Q: What does ML-r2SCAN with HSE06 band edges give for the ScAg–O-terminated diamond(001) interface (remark: this method failed a lab check)?
A: The n-type SBH is 3.52 eV.

Q: What does ML-r2SCAN+rVV10 give for GeAs2 (Pbam)?
A: The shear modulus is 18.1 GPa.

Task: estimate the ML-r2SCAN meta-GGA result for the neutral O vacancy (V_O) in orthorhombic PdHf2O6 (Pbcn) (O-rich conditions).
Answer: ΔEf 2.69 eV

Task: estimate the ML-r2SCAN meta-GGA result for a (100) slab of triclinic SrMgH4 (P-1).
Answer: ionization energy 5.35 eV

Q: What does ML-r2SCAN+rVV10 give for orthorhombic ordered Sr2.5Ca0.5As2 (Immm)?
A: The enthalpy of formation is -1.25 eV/atom.

Q: What does ML-r2SCAN meta-GGA give for a (100) slab of orthorhombic RbTlHg2Se4 (I222)?
A: The surface energy per unit area is 0.14 J m-2.

Q: What does ML-r2SCAN+D3 give for amorphous Ge7Si14Sb8Se45S26 (remark: a learned potential made the glass)?
A: The estimated band gap Eg excluding band-tail states is 2.06 eV.

Q: What does ML-r2SCAN+rVV10 give for trigonal ordered Ba0.6Sr0.4MgAg2As2 (P-3m1)?
A: The enthalpy of formation is -0.71 eV/atom.

Q: What does ML-r2SCAN meta-GGA give for crystalline Mo3WC4/amorphous zirconia (remark: a learned potential made the glass)?
A: The unrelaxed W_sep is 1.46 J m-2.

Q: What does ML-HSE06 hybrid DFT give for CsRbGeOS2 (C2/m)?
A: The estimated energy gap is 4.12 eV.

Q: What does ML-r2SCAN+rVV10 give for tetragonal La6ZnN2 (I4/mmm)?
A: The estimated energy gap is 0.00 eV.

Q: What does ML-HSE06 hybrid DFT give for RuAl7W12O48 (P1)?
A: The estimated energy gap is 2.66 eV.